Surrogate-model predictions for known or invented materials:

Formula  Symmetry  Case  Functional  Remark  Result
calcium tungstate (001)–iron(110) interface  -  -  ML-r2SCAN+rVV10 with HSE06 band edges  -  ΦBn 1.30 eV
SrSnO3/Ba0.5Sr0.5TiO3 on LaScO3(001)  -  -  an ML model of a dielectric-dependent hybrid + SOC  this method failed a lab check  hole barrier from SrSnO3 into Ba0.5Sr0.5TiO3 -0.99 eV
monoclinic SnGeS3  P21/c, #14  sulfur antisite on the tin site (SSn), defect formation energy minimized over growth conditions  ML-r2SCAN+rVV10 with HSE06 band edges  further charges may be stable  defect formation energy E^f for a mid-gap Fermi level 1.65 eV
glassy gallium-selenium (10 at.% Ga and 90 at.% Se)  -  -  ML-r2SCAN+rVV10  a learned potential made the glass  mass per unit volume 4.31 g/cm³
Ni4B3 on ZnO(000-1)  -  -  ML-r2SCAN  -  areal energy density of the interface 1.25 J m⁻²
glassy As0.43Se0.25Ge0.2Ga0.12  -  -  ML-r2SCAN  a learned potential made the glass  static relative permittivity 16.8
(1 1 8) tetragonal SrIrY5 surface  P4/mmm, #123  -  ML-r2SCAN  -  electron work function 2.84 eV
orthorhombic CaPt31S32  Immm, #71  -  ML-r2SCAN  -  ΔHf -0.59 eV per atom
tetragonal Rb4CaBiI3  P4/nmm, #129  -  ML-r2SCAN+rVV10  -  compression modulus 12.3 GPa
LaCl3  P63/m  (10-10) surface, from the bulk band edges  ML-HSE06  -  VBM depth below vacuum 8.77 eV
thorium monophosphide (100) on top of VIr3(100)  -  -  ML-r2SCAN+rVV10  this method failed a lab check  ideal work of separation 3.71 J m⁻²
(11-20) hexagonal CaAl5 surface  P63/m, #176  -  ML-r2SCAN  -  electron work function 3.78 eV
triclinic Lu4Zr3O12  P1, #1  -  ML-r2SCAN  -  ion-clamped dielectric constant 4.33
orthorhombic ScSO4  Cmmm, #65  -  ML-HSE06  -  ion-clamped dielectric constant 3.49
rhombohedral Sc2Zn15In2  R-3m, #166  -  ML-r2SCAN  -  ΔHf -0.18 eV per atom
monoclinic ordered Sn0.5Ge0.5Te  Cm, #8  -  ML-r2SCAN+rVV10  -  effective mass of holes 0.134 mₑ
orthorhombic LiIn2AgSe4  C222, #21  -  ML-r2SCAN+rVV10  -  ΔHf -0.74 eV per atom
amorphous SiO2/HfO2 with a mixed-oxide dipole layer (75% Sr, 25% Ge)  -  -  ML-r2SCAN  a learned potential made the glass; this method failed a lab check; the HfO2 is largely crystalline  threshold-voltage change (ΔVTH) -0.923 V
tetragonal TbTeF  P4/nmm, #129  interstitial tellurium (Te_i)  ML-HSE06  further charges may be stable; 4f levels left out  ε(0/+) − Ev 0.46 eV
tetragonal Al2Se2O  I41md, #109  -  ML-HSEsol  -  ΔHf -1.64 eV per atom
glassy Ti0.56Bi0.28Ta0.11Al0.05O1.89  -  -  ML-r2SCAN+rVV10  a learned potential made the glass  Young's modulus 92 GPa
Sr4Fe3WO12  Pmm2  -  ML-HSE06  -  estimated band gap Eg 0.06 eV
barium fluoride (111)–yttrium(0001) interface  -  -  ML-r2SCAN+rVV10 with HSE06 band edges  -  ΦBn 1.54 eV
triclinic C18H10F8  P-1, #2  -  ML-r2SCAN+rVV10  -  ΔHf -0.46 eV per atom
trigonal ordered Al0.5Ga0.5Ni2B2  P3m1, #156  -  ML-r2SCAN+rVV10  -  estimated band gap Eg 0.00 eV
CaCN2  R-3m  S on N's site, in the growth that favours it most  ML-r2SCAN with HSE06 band edges  further charges may be stable  defect formation energy E^f for a mid-gap Fermi level 4.19 eV
glassy Te0.73As0.22S0.05  -  -  ML-r2SCAN with HSE06's shift  a learned potential made the glass; this method failed a lab check  estimated E_Tauc 0.61 eV
amorphous SiO2/HfO2 stack with an oxide layer whose cations are 50% magnesium and 50% scandium at a combined areal density of 3.6×10¹⁴ cm⁻²  -  -  ML-r2SCAN  a learned potential made the glass; this method failed a lab check; the HfO2 is largely crystalline  threshold-voltage change (ΔVTH) -0.256 V
cubic Mn (elemental manganese)  I-43m, #217  dilute Ge solute  ML-r2SCAN  -  impurity solution energy relative to its pure element -0.69 eV
(11-21) trigonal Ba4Be8Ag3Bi3 surface  P31m, #157  -  ML-r2SCAN+rVV10  -  electron work function 3.17 eV
triclinic SrCuCrF6  P-1, #2  absolute temperature 300 K  ML-r2SCAN+U  -  monoisotopic lattice thermal conductivity 1.74 W/(m·K)
Pt2SnSb  P-6m2  -  ML-r2SCAN+rVV10  -  compression modulus 150 GPa